All values below are estimates from a machine-learned model of what the named method would give, not calculations or measurements. Some random noise has been added.

Turning to the O_i defect at the interface of Si(001) with an overlayer of amorphous Tb2O3 (remark: an idealized interface; a learned potential made the glass), the ML-r2SCAN dopant segregation energy (best interface site relative to the semiconductor interior, negative if the interface is preferred) amounts to about -1.8 eV.
For the dopant segregation energy (positive if the dopant prefers the semiconductor interior to every interface site) of an interface between Nb6C5 and Si(111) containing Au at an interstitial site (remark: an idealized interface), ML-r2SCAN yields -3.15 eV.
We consider one Au atom in an interstitial position where Mg meets Si(001) (remark: an idealized interface), for which the ML-r2SCAN segregation energy per dopant atom is -2.4 eV.
The ML-r2SCAN value of the segregation energy (negative when the best interface site is more stable than a site inside the semiconductor) for the Be_Si substitutional defect at the interface between amorphous Ta0.8Zr0.2O2.4 and SiGe3(001) (remark: an idealized interface; a learned potential made the glass) is about -1.0 eV.
